Values estimated by a neural network for possibly hypothetical materials.

Zr₅PtAl₂ [Pbam] was studied in ML-DFT-r2SCAN, where its wavelength (dip in reflectance) equals 506 nm.
ScPtAgSn [F-43m] was studied in ML-DFT-r2SCAN, where its wavelength (dip in reflectance) equals 418 nm.
Within ML-r²SCAN+rVV10, RhScS₂ [Amm2] is found to have a wavelength (dip in reflectance) of 552 nm.
Mo₂IrPd₂ [Immm] was studied in ML-DFT-r2SCAN, where its wavelength (dip in reflectance) equals 538 nm.
MgMnCu₄ [F-43m] was studied in ML-DFT-r2SCAN, where its wavelength (dip in reflectance) equals 480 nm.
Within ML-DFT-r2SCAN, LaNb₆Co₇Ag₂GeIr₁₅ [P4/mmm] is found to have a wavelength (dip in reflectance) of 567 nm.
N₂Al₃ [Immm] was studied in ML-DFT-r2SCAN, where its wavelength (dip in reflectance) equals 480 nm.
Ca₂ScZn₃As₄ [P-4m2] was studied in ML-DFT-r2SCAN, where its wavelength (dip in reflectance) equals 650 nm.